Values estimated by a neural network for possibly hypothetical materials

When NaSc4In2Cu3O13 [Pm-3m] is calculated with ML-DFT (r2SCAN), the crystallographic density D_x is 5.17 g cm⁻³.
We ran ML-r2SCAN+rVV10 on Pb(111)/BaF2(110) (fluorite structure) and found that its equilibrium interface separation d_eq is 3.15 Å.
We ran ML-r2SCAN+rVV10 on LiMnUSe4 [Imma] and found that its maximum spin moment within an atomic sphere is 4.26 Bohr magnetons.
We ran ML-r2SCAN+rVV10 on Sn3Ca3TiS8 [R-3m] (300 K) and found that its frequency at which the normalised accumulated lattice thermal conductivity reaches 90% is 201 cm-1.
When MgMoRu2 [P4/mmm] is calculated with ML-DFT (r2SCAN), the imaginary part of the interband dielectric function at 0.5 eV is 31.1.
We ran ML-DFT (r2SCAN) on Ti7CrC4N4 [Fm-3m] and found that its ⟨ε_2^inter⟩ (800–2500 nm) is 29.6.
When Sr5Mg5Al6In3Ga2Co4 [Imm2] is calculated with ML-DFT (r2SCAN), the elastic constant C33 is 97 GPa.
We ran ML-r2SCAN+rVV10 shifted to the HSE06 gap on SbAs3Te6 [P21/m] and found that its photovoltaic efficiency limit of a 0.5 μm film from direct optical transitions is 17.7 %.
We ran ML-DFT (r2SCAN) on ordered Hf0.5Ti0.5Mg2Nb3N3O3 [P4mm] and found that its Fermi velocity v_F (rms) is 5.02 ×10⁵ m/s.
We ran ML-DFT (r2SCAN) on Ho4PbO7 [C2/m] and found that its lattice vibrational free energy at 600 K is -93 meV atom⁻¹.
When Mg2Bi3O8 [P-1] is calculated with ML-r2SCAN+U, the average phonon wavenumber is 306 cm-1.
We ran ML-DFT (r2SCAN) on AlCo6Cu2Ge2W [P4/mmm] and found that its optical dielectric constant (imaginary part, 633 nm) is 23.0.
When TcAu6 [R-3m] is calculated with ML-DFT (r2SCAN), the energy of the lowest-lying plasmon is 18.2 eV.
When SrLaTi2Al2Cu2 [P-6c2] is calculated with ML-DFT (r2SCAN), the imaginary part of the interband dielectric function at 2 eV is 18.1.
We ran ML-DFT (r2SCAN) on Er3ScIn5Hg15Ge16 [P4/mmm] and found that its θ_D is 155 K.
We ran ML-DFT (r2SCAN) on HfAu2Cu [Pmmn] and found that its unscreened Drude plasma energy is 4.92 eV.